# A fitted model's guesses for possibly hypothetical materials

ML-r²SCAN run on Li2MnAl2In2CuTe8 (space group P3m1), neutral Cu vacancy, Cu-rich finished: formation energy = 0.27 eV
ML-r2SCAN+rVV10 on a learned potential's paths run on MgHgTe2 (space group R3m), magnesium diffusing interstitially, ion charge: 2, path: the easiest finished: migration barrier = 0.62 eV
ML-r²SCAN run on LaNd3Tm5InGa2 (space group I4/mmm), (001) surface finished: surface energy = 0.84 J/m2
ML-r²SCAN run on Y3Er2Ti2Fe30Ge8 (space group Pmc21), (010) surface finished: work function = 3.58 eV